Surrogate-model predictions

With estimated r2SCAN, we obtain for interstitial Sn atoms with charge +2 in GaP (F-43m) (zinc-blende) a migration barrier of 1.37 eV.

Calculations on a nearest-neighbor pair of an extra, interstitial N atom and N on the F site in fluorite CaF2 with ML-predicted HSE06 yield a binding energy in the neutral charge state of 2.9 eV.

Calculations on a complex of one Na atom in place of a host Si atom and Be occupying one Si site at nearest-neighbour separation in β-Si3N4 with estimated HSE06 yield a binding energy (positive if they attract) (Be_Si(0) + Na_Si(0) → Be_Si–Na_Si(0)) of 2.08 eV.

With ML-HSE06, we obtain for a complex of an Al_Si substitution and a W_Si substitution in Si2N2O (Cmc21) a binding energy for Al_Si(-1) + W_Si(+1) → Al_Si–W_Si(0) of 0.84 eV.